AlSeTe [No. 166]
functional: ML-r2SCAN and r2SCAN+rVV10
total (electronic + ionic) dielectric constant: 11.8

Ca₃NiPt₈ [No. 160]
functional: ML-DFT (r2SCAN)
plasma frequency: 3.83 eV